Machine-learning estimates, not calculations

crystal & functional & remark & separation work [J m-2] \\
\hline
TmOI(001) on an YOF(0001) substrate & estimated r2SCAN+rVV10 & - & 0.23 \\
Yb3Si5(10-11) on a BaAgSb(10-10) substrate & estimated r2SCAN+rVV10 & this method failed a lab check: work of separation & 0.98 \\